All results below come from a machine-learned surrogate that estimates what the named method would give; none is a calculation or measurement. Some random noise has been added.

The neutral-pair binding energy (positive when the pair is more stable than its separate neutral parts) obtained with surrogate HSE06 for the Br-on-Ge substitution adjacent to Ba substituting for Ge in germanium is 3.02 eV.
In the case of germanium containing the Na interstitial attached to a vacant site bordered by three Zn in substitutional positions, the interstitial detachment energy (cost of moving the added interstitial far from the cluster, all species neutral) from surrogate HSE06 is 2.32 eV.
The surrogate HSE06 data give the neutral-pair binding energy (positive when the pair is more stable than its separate neutral parts) for the first-neighbour pair formed by substitutional Br on the Si site and a single Na atom replacing Si in Si as about 3.1 eV.
Q: What is the surrogate HSE06 interstitial detachment energy (cost of moving the added interstitial far from the cluster, all species neutral) for the Cl interstitial added to the vacancy-centred Zn4V cluster in silicon? A: 5.3 eV.
